Estimates for ideal, clean interfaces

When ferroelectric orthorhombic HfO2(100) with a Zr3Te(100) overlayer is calculated with ML-estimated r2SCAN+rVV10 (remark: this method failed a lab check: work of separation), the work of separation is 1.66 J/m².

We ran ML-estimated r2SCAN+rVV10 on CaF2(111) with a TlI(010) overlayer and found that its work of separation is 0.26 J/m².

We ran ML-estimated r2SCAN+rVV10 on Pm-3m TiRe(110) on Pa-3 RuTe2(110) (remark: this method failed a lab check: work of separation) and found that its work of separation is 3.35 J/m².

We ran ML-estimated r2SCAN+rVV10 on BaGeO3(001) with a cubic CuI(100) overlayer and found that its work of separation is 0.53 J/m².

We ran ML-estimated r2SCAN+rVV10 on Cu2S(101) with a BaNbO3(100) overlayer (remark: this method failed a lab check: work of separation) and found that its work of separation is 1.41 J/m².

When NiAs(10-11) with a Ta2GaC(0001) overlayer is calculated with ML-estimated r2SCAN+rVV10, the work of separation is 4.14 J/m².

We ran ML-estimated r2SCAN+rVV10 on Pm-3m VIr3(111) on Fm-3m Yb(100) and found that its work of separation is 3.1 J/m².

When Fm-3m Rh(111) on R-3m La2GeI2(0001) is calculated with ML-estimated r2SCAN+rVV10 (remark: this method failed a lab check: work of separation), the work of separation is 0.52 J/m².

When K3OI(100) with a Na(110) overlayer is calculated with ML-estimated r2SCAN+rVV10 (remark: this method failed a lab check: work of separation), the work of separation is 0.44 J/m².

When Au(111) with a Ru(10-10) overlayer is calculated with ML-estimated r2SCAN+rVV10, the work of separation is 3.34 J/m².

When AgMg(110) bonded to Ta2O5(110) (B-type pentoxide structure) is calculated with ML-estimated r2SCAN+rVV10 (remark: this method failed a lab check: a work of adhesion's change between two substrates), the work of separation is 1.32 J/m².

We ran ML-estimated r2SCAN+rVV10 on ferroelectric orthorhombic ZrO2(100) with a Ti3SiC2(0001) overlayer (remark: this method failed a lab check: work of separation) and found that its work of separation is 3.24 J/m².

We ran ML-estimated r2SCAN+rVV10 on Cu3Sn(001) with a LaPd3(100) overlayer and found that its work of separation is 2.83 J/m².

We ran ML-estimated r2SCAN+rVV10 on Ce(111) bonded to Mo-terminated Mo3Si(001) (A15 structure) (remark: this method has passed no lab check, and failed one on pairs that react) and found that its work of separation is 3.42 J/m².

We ran ML-estimated r2SCAN+rVV10 on MgCu2(111) with a Zr3Al3C5(0001) overlayer and found that its work of separation is 3 J/m².

When Co(0001) on Si3N4(0001) (α-silicon nitride structure) is calculated with ML-estimated r2SCAN+rVV10 (remark: this method failed its lab check), the work of separation is 2.67 J/m².

We ran ML-estimated r2SCAN+rVV10 on Mo5Si3(101) with a TiH2(101) overlayer and found that its work of separation is 3.04 J/m².

We ran ML-estimated r2SCAN+rVV10 on SiC(100) [F-43m] with a cubic GaN(110) overlayer and found that its work of separation is 3.38 J/m².

When AlN(10-10) with a Cs(110) overlayer is calculated with ML-estimated r2SCAN+rVV10 (remark: this method failed a lab check: work of separation), the work of separation is 0.75 J/m².

When α-W(111) with a HfN(100) overlayer is calculated with ML-estimated r2SCAN+rVV10, the work of separation is 3.28 J/m².

We ran ML-estimated r2SCAN+rVV10 on BeSe(100) with a GdVO4(110) overlayer and found that its work of separation is 0.95 J/m².

When YGe3(010) with a hexagonal NbN(10-11) overlayer is calculated with ML-estimated r2SCAN+rVV10, the work of separation is 3.36 J/m².

We ran ML-estimated r2SCAN+rVV10 on SrCeN2(10-14) with a Bi12GeO20(100) overlayer and found that its work of separation is 1.18 J/m².

When CuInTe2(110) with a Mg2Ge(110) overlayer is calculated with ML-estimated r2SCAN+rVV10, the work of separation is 1.39 J/m².

We ran ML-estimated r2SCAN+rVV10 on NdBO3(011) with a Ba3P2O8(0001) overlayer and found that its work of separation is 1.18 J/m².

When Pnma PdGe(011) on P21/c TaON(11-1) is calculated with ML-estimated r2SCAN+rVV10 (remark: this method failed a lab check: work of separation), the work of separation is 1.11 J/m².

When NiAl(111) with a BaNb7O9(001) overlayer is calculated with ML-estimated r2SCAN+rVV10, the work of separation is 1.49 J/m².

When Ba3SnO(100) with a MgB2(0001) overlayer is calculated with ML-estimated r2SCAN+rVV10, the work of separation is 2.35 J/m².

We ran ML-estimated r2SCAN+rVV10 on BaPd(010) with a MgB2(10-11) overlayer and found that its work of separation is 1.23 J/m².

We ran ML-estimated r2SCAN+rVV10 on TaRu(111) with a tetragonal YSi2(101) overlayer and found that its work of separation is 4.12 J/m².

We ran ML-estimated r2SCAN+rVV10 on RuTe2(100) with an YCu5(11-21) overlayer (remark: this method failed a lab check: work of separation) and found that its work of separation is 2.27 J/m².

We ran ML-estimated r2SCAN+rVV10 on Cu(001) bonded to V2C(110) (ζ-Fe2N structure) (remark: this method has passed no lab check, and failed one on pairs that react) and found that its work of separation is 3.52 J/m².